Neural-network predictions for real and hypothetical materials (not simulated directly).

ML-r2SCAN+rVV10 run on glassy NbO2.25N0.17 (remark: a learned potential made the glass) finished: gravimetric density = 4.30 g/cm³
ML-r2SCAN+rVV10 run on glassy In2O3–ZrO2–WO3 (37.9 mol% In2O3, 35.9 mol% ZrO2, 26.2 mol% WO3) (remark: a learned potential made the glass) finished: gravimetric density = 6.53 g/cm³
ML-DFT (r2SCAN) run on melt-quenched amorphous Zr58Ni23Al19 (at.%) (remark: a learned potential made the glass) finished: gravimetric density = 6.35 g/cm³
ML-r2SCAN+rVV10 run on glassy Ge19As1Te80 (at.%) (remark: a learned potential made the glass) finished: gravimetric density = 5.47 g/cm³
ML-r2SCAN+rVV10 run on amorphous Fe91Mg9 oxide (remark: a learned potential made the glass) finished: gravimetric density = 5.02 g/cm³
ML-DFT (r2SCAN) run on glassy Co41Fe19B40 (at.%) (remark: a learned potential made the glass) finished: gravimetric density = 7.45 g/cm³
ML-r2SCAN+rVV10 run on amorphous Al74Si26 oxynitride with 20% N (remark: a learned potential made the glass) finished: gravimetric density = 3.01 g/cm³
ML-r2SCAN+rVV10 run on glassy Al2O3–HfO2–Ta2O5 (43 mol% Al2O3, 43.8 mol% HfO2, 13.3 mol% Ta2O5) (remark: a learned potential made the glass) finished: gravimetric density = 6.30 g/cm³
ML-r2SCAN+rVV10 run on amorphous Zn63Ga25Zr12 oxide (remark: a learned potential made the glass) finished: gravimetric density = 5.41 g/cm³
ML-r2SCAN+rVV10 run on glassy ZrO2–Ta2O5–GeO2 (77.5 mol% ZrO2, 12.4 mol% Ta2O5, 10.1 mol% GeO2) (remark: a learned potential made the glass) finished: gravimetric density = 6.05 g/cm³
ML-r2SCAN+rVV10 run on glassy SiO2–Nb2O5 (71 mol% SiO2, 29 mol% Nb2O5) (remark: a learned potential made the glass) finished: gravimetric density = 3.09 g/cm³
ML-r2SCAN+rVV10 run on glassy As15Sb9Se30S46 (at.%) (remark: a learned potential made the glass) finished: gravimetric density = 3.57 g/cm³